Estimated by a model fitted to DFT

compound & symmetry & case & functional & result \\
\hline
monoclinic hafnium dioxide & P2$_{1}$/c & defect pair of boron replacing hafnium and tantalum replacing hafnium & ML-estimated HSE06 & binding energy for (B$_{Hf}$–Ta$_{Hf}$)$^{0}$ from B$_{Hf}^{-}$ + Ta$_{Hf}^{+}$ (> 0 is attractive) 0.55 eV \\
alpha-Al2O3 & R-3c & C on O's site next to interstitial K & ML-estimated HSE06 & binding energy for (C$_{O}$–K$_{i}$)$^{5+}$ from C$_{O}^{4+}$ + K$_{i}^{+}$ (> 0 is attractive) -0.88 eV \\